formula & symmetry & system & functional & surface energy per unit area [J m⁻²] \\
\hline
orthorhombic Mn$_{6}$Co$_{5}$Ru & Immm & (105)-oriented surface & ML-r2SCAN meta-GGA & 2.44 \\
VAsO4 & Pnna & (101) surface & ML-r2SCAN+rVV10 & 0.46 \\
Rb4GaBi3Pd2 & P21 & (100) surface & ML-r2SCAN+rVV10 & 0.28 \\
tetragonal NaAgAl$_{2}$Se$_{4}$ & I$\bar{4}$ & (100)-oriented surface & ML-r2SCAN+rVV10 & 0.66 \\
orthorhombic LaMg$_{2}$GaN & Cmcm & (101)-oriented surface & ML-r2SCAN meta-GGA & 0.93 \\
rhombohedral FePt$_{2}$Au & R$\bar{3}$m & (01$\bar{1}$2)-oriented surface & ML-r2SCAN meta-GGA & 1.49 \\
tetragonal Sc$_{2}$FeIr$_{5}$H$_{2}$ & P4/mbm & (100)-oriented surface & ML-r2SCAN meta-GGA & 2.23 \\
monoclinic SrBe(CO$_{3}$)$_{2}$ & C2 & (10$\bar{1}$)-oriented surface & ML-r2SCAN meta-GGA & 0.52 \\
rhombohedral tricalcium aluminate (Ca$_{3}$Al$_{2}$O$_{6}$) & R3c & (01$\bar{1}$2)-oriented surface & ML-r2SCAN meta-GGA & 1.34 \\
La2Ge2N4Se & P21 & (101) surface & ML-DFT (PBEsol) & 0.95 \\
cubic ZrIrPt & F$\bar{4}$3m & (110)-oriented surface & ML-r2SCAN meta-GGA & 1.85 \\
orthorhombic DyWB$_{4}$ & Pbam & (001)-oriented surface & ML-r2SCAN meta-GGA & 2.84 \\
cubic AlV$_{2}$Os$_{3}$ & Pm$\bar{3}$m & (100)-oriented surface & ML-r2SCAN meta-GGA & 3.40 \\
PdCr2Te4 & P-6m2 & (0001) surface & ML-r2SCAN+rVV10 & 0.49 \\
tetragonal EuRh$_{2}$Sb$_{2}$ & P4/nmm & (100)-oriented surface & ML-r2SCAN meta-GGA & 0.88 \\
Sc5In6Sn3Pd4 & Cm & (111) surface & ML-r2SCAN meta-GGA & 1.11 \\